Surrogate-model predictions

Compound	Functional	Remark	Interfacial work of separation [J m-2]
orthorhombic HfSi2 (001) on a cubic La (111) substrate	ML-predicted r2SCAN+rVV10	-	2.75
I4/mmm TiAl3(001) on P-3m1 Sm2O2S(01-11)	ML-predicted r2SCAN+rVV10	this method failed a lab check: work of separation	1.62
hexagonal NbSi2 (10-10) on a trigonal BeF2 (01-11) substrate	ML-predicted r2SCAN+rVV10	this method failed a lab check: work of separation	1.2
C15 YNi2 (110) on a hexagonal ZrNi3 (10-10) substrate	ML-predicted r2SCAN+rVV10	-	3.95